Estimates, from a fitted model

Table. ML-estimated θ_D [kelvins].
Y₂Si₃ is 470
CdRh₃C is 330
rhombohedral SO₂.₈₅N₀.₁₅ (No. 161) is 250
orthorhombic La₈Eu₇S₂₂ (No. 37) is 260
Hf₂Co₀.₈Fe₀.₂ is 210
CaOP is 430
MnSnCu₃ is 290
Te₃Pt₂Rh₃ is 240